Mg<sub>2</sub>AsN<sub>3</sub> [Cmc2<sub>1</sub>]; ML-HSE06 with spin-orbit coupling where it matters, over all directions; electron band mass 0.31 mₑ
zinc selenite (ZnSeO<sub>3</sub>) [Pnma]; ML-r2SCAN meta-GGA; electron band mass 0.98 mₑ
Sn<sub>3</sub>Ca<sub>2</sub>O<sub>8</sub> [P4<sub>3</sub>32]; ML-r2SCAN, without spin-orbit coupling, over all directions; electron band mass 0.38 mₑ
orthorhombic CoTb3O6 [Cmc2_1]; ML-r2SCAN+rVV10; electron band mass 25.7 mₑ